Machine-learning estimates for materials that may not exist.

Formula & Space group & Case & Method & Remark & Result \\
\hline
Ti$_2$Be$_6$PdO$_{12}$ & P3m1 & - & ML-r2SCAN meta-GGA & - & ΔE$_f$ -2.69 eV per atom \\
alpha-chromium & - & dilute solid solution of zinc & ML-r2SCAN meta-GGA & - & impurity solution energy relative to its pure element 0.48 eV \\
Ag$_2$CdSiTe$_4$(110) surface & I-4 & - & an ML model of the study of adsorption in HSE06 (starting from r2SCAN's structures) & - & CO adsorption energy (HSE06) -0.37 eV \\
β-(Al$_{0.375}$Ga$_{0.625}$)$_2$O$_3$/β-(Al$_{0.75}$Ga$_{0.25}$)$_2$O$_3$ heterojunction grown on β-Ga$_2$O$_3$(010) & - & - & an ML model of a dielectric-dependent hybrid+SOC & this method failed a lab check & E$_c$(β-Al$_{1.5}$Ga$_{0.5}$O$_3$) - E$_c$(β-Al$_{0.75}$Ga$_{1.25}$O$_3$) 0.69 eV \\
Ba$_3$MgMo$_2$O$_9$ & C2 & - & ML-r2SCAN+U and HSE06 & - & static k value 24.9 \\
Hf$_8$TiZn$_8$CoMo$_7$Rh$_7$ & Pmmm & - & ML-r2SCAN meta-GGA & - & plasma energy ħω_p 2.89 eV \\
MgNb$_2$Ru$_3$ & P4/mmm & - & ML-r2SCAN meta-GGA & - & plasma energy ħω_p 2.74 eV \\
Rb$_2$Ce$_2$PuS$_6$ & P4 & - & ML-r2SCAN+rVV10 & - & bulk modulus B 37.2 GPa \\
Nd$_3$AlWO$_6$S$_3$ & P6$_3$/m & aluminum–tungsten anti-site defect pair, charge: 0 & ML-r2SCAN meta-GGA & - & close anti-site pair energy 2.41 eV \\
interface between Sc$_{0.7}$Zr$_{0.3}$O$_{1.65}$ and monolayer MoS$_2$ & - & - & ML-r2SCAN with hybrid band edges & a learned potential made the glass; this method failed a lab check & conduction band offset (CBO, Sc$_{0.7}$Zr$_{0.3}$O$_{1.65}$ relative to MoS$_2$) 2.53 eV \\
Sr$_{0.5}$Pb$_{0.5}$Zr$_{0.25}$Hf$_{0.75}$O$_3$/CaHfO$_3$ heterojunction grown on BiScO$_3$(001) & - & - & an ML model of a dielectric-dependent hybrid+SOC & this method failed a lab check & E$_v$(Sr$_{0.5}$Pb$_{0.5}$Zr$_{0.25}$Hf$_{0.75}$O$_3$) - E$_v$(CaHfO$_3$) 1.16 eV \\
KErO$_2$ & R-3m & carbon substitutional on oxygen & ML-r2SCAN with HSE06 band edges & further charges may be stable; 4f levels left out & acceptor ionization energy (-/0) 3.55 eV \\
BeAl$_2$P$_2$S$_7$ & P2$_1$ & at 300 K & ML-r2SCAN+rVV10 & - & κ$_{lat}$ without phonon-isotope scattering 7.0 W/(m·K) \\
non-crystalline 87TiO$_2$–13BaO (mol%) & - & - & ML-r2SCAN meta-GGA & a learned potential made the glass & zero-frequency dielectric constant 27.7 \\
CsGa$_3$H$_4$N$_2$O$_4$ & P2$_1$/c & - & ML-r2SCAN+rVV10 & - & κ$_L$ (avg., isotopically pure, 300 K, r2SCAN-BTE) 1.61 W/(m·K) \\
CuGaCrO$_4$(001) surface & Imma & from the bulk band edges & ML-r2SCAN+U & - & ionization potential 5.53 eV \\
β-Al1.25In0.5Ga0.25O3/β-Al1.25In0.25Ga0.5O3 on β-Ga2O3(−201) & - & - & an ML model of a dielectric-dependent hybrid+SOC & this method failed a lab check & E$_c$(β-Al$_{1.25}$In$_{0.25}$Ga$_{0.5}$O$_3$) - E$_c$(β-Al$_{1.25}$In$_{0.5}$Ga$_{0.25}$O$_3$) 0.14 eV \\
Tl(0001)/La$_2$O$_3$(0001) & - & - & ML-r2SCAN+rVV10 & this method failed a lab check & work of separation (WoS) 0.48 J/m^2 \\
NaBi$_3$Se$_5$ & P-1 & - & ML-r2SCAN+rVV10 & - & static k value 70 \\
LaGa$_7$BiP$_7$ & Cc & - & ML-r2SCAN+rVV10 & - & ΔE$_f$ -0.52 eV per atom \\
monolayer PdSe$_2$ contacted by Co(10-10) & - & - & ML-r2SCAN+rVV10 with HSE06 band edges & this method failed a lab check & n-type Schottky barrier 1.11 eV \\
Hf$_2$Au deposited on CdS(000-1) & - & - & ML-r2SCAN with HSE06 band edges & this method failed a lab check & n-type Schottky barrier 0.23 eV \\
Ba$_{0.5}$Pb$_{0.5}$HfO$_3$/BaHf$_{0.75}$Ti$_{0.25}$O$_3$ heterojunction grown on BiIn$_{0.75}$Lu$_{0.25}$O$_3$(001) & - & - & an ML model of a dielectric-dependent hybrid+SOC & this method failed a lab check & E$_v$(Ba$_{0.5}$Pb$_{0.5}$HfO$_3$) - E$_v$(BaHf$_{0.75}$Ti$_{0.25}$O$_3$) 0.61 eV \\
MnAg3Pt7Au21 & R3 & - & ML-r2SCAN meta-GGA & - & plasma energy ħω_p 5.04 eV \\